Machine-learning estimates, not calculations

At the estimated r2SCAN+rVV10 level, I41/amd Sn(110) on Pm-3m CsAu(110) (remark: this method failed a lab check: work of separation) shows a work per unit area to separate the interface into two free surfaces of 0.71 J m-2.
At the estimated r2SCAN+rVV10 level, a film of hexagonal BaAg5(11-21) on monoclinic BiO2(100) (remark: this method failed a lab check: work of separation) shows a work per unit area to separate the interface into two free surfaces of 1.69 J m-2.
At the estimated r2SCAN+rVV10 level, a film of tetragonal NbAs(001) on hcp Os(10-10) shows a work per unit area to separate the interface into two free surfaces of 5.47 J m-2.
According to estimated r2SCAN+rVV10, a Na(110) coating on MgTiO3(10−14) (remark: this method failed a lab check: a work of adhesion's change between two substrates) has a reversible work per unit area to separate the interface into two free surfaces of 0.65 J m-2.
At the estimated r2SCAN+rVV10 level, Cmc21 MoP2(010) on P63/mmc Ru2B3(10-12) shows a work per unit area to separate the interface into two free surfaces of 2.5 J m-2.
According to estimated r2SCAN+rVV10, a film of rhombohedral Al2O3(01-12) on scheelite-type ZrGeO4(001) has a work per unit area to separate the interface into two free surfaces of 2.9 J m-2.
At the estimated r2SCAN+rVV10 level, a film of fcc Co(100) on cubic LaSb(100) shows a work per unit area to separate the interface into two free surfaces of 2.18 J m-2.
At the estimated r2SCAN+rVV10 level, Im-3m Cr(111) on Fm-3m DyH2(110) shows a work per unit area to separate the interface into two free surfaces of 2.19 J m-2.